Surrogate-model predictions

formula  space group  system  method  remark  +1/0 ionization level above the VBM [eV]
cubic Sc2O3  Ia-3  1NN complex of a single Mn interstitial with the Cl_O substitutional defect  surrogate HSE06  shallow levels aren't counted  4.64